Estimates, from a fitted model

Columns: ML-estimated atomic volume [Å³]; ML-estimated melting temperature [K]; ML-estimated formation enthalpy per atom [eV atom⁻¹]
YbBa$_{4}$Mn$_{3}$O$_{12}$ | 13.69 1822 -2.77
CIr$_{3}$ | 12.33 2112 -0.01
Ni$_{4}$Si$_{2}$O$_{7}$F$_{2}$ | 10.16 1785 -2.25
BiAl(BO3)2 | 11.16 1217 -2.49
NaSCF$_{5}$O | 14.44 308 -1.83
Cr$_{0.8}$Re$_{0.2}$O$_{2}$ (space group #136) | 9.93 1886 -2.12
MnAg$_{2}$O$_{3}$ | 12.36 1236 -1.01
CZr$_{4}$N$_{3}$ (space group #194) | 12.25 3375 -1.75
RbMnH2Pd3O7 | 13.20 1029 -1.11
CaCuSn$_{3}$ | 24.3 878 -0.35
CsH$_{4}$CN$_{3}$ (space group #62) | 11.33 590 -0.28
Ca$_{2}$Hg$_{2}$Si$_{3}$H$_{4}$O$_{12}$ | 11.37 1073 -2.19
Ho$_{2}$CoB$_{4}$O$_{10}$ (space group #14) | 9.38 1591 -2.97
InAl$_{3}$Nd$_{4}$O$_{12}$ (space group #155) | 11.34 2028 -3.46
Na2Te2O7 (space group P-1) | 12.92 1052 -1.43
NiRh$_{4}$ | 13.30 1811 0.02
Cs$_{2}$Al$_{8}$Se$_{13}$ | 28.1 1296 -1.23
KMg$_{4}$As$_{3}$ | 25.0 1491 -0.77
Fe$_{2.94}$Cr$_{0.06}$PO$_{7}$ | 11.49 1528 -1.98
AlTeO$_{4}$ | 11.18 1308 -2.11
PRuZn | 14.00 1484 -0.47
LuBiF$_{4}$ | 15.83 1108 -3.22
Tl$_{2}$NaCuF$_{6}$ | 14.95 836 -2.13
YbBRh$_{2}$ | 13.77 1847 -0.73